Estimates for ideal, clean interfaces

Formula & Method & Work of interfacial separation [J/m2] \\
\hline
I4/mmm Y$_2$BiO$_2$(001) on Im$\bar{3}$m V(110) & ML-r²SCAN+rVV10 & 2.88 \\
P6$_3$/mmc Ta$_3$AlC$_2$(0001) on Pmmn RuB$_2$(110) & ML-r²SCAN+rVV10 & 5.64 \\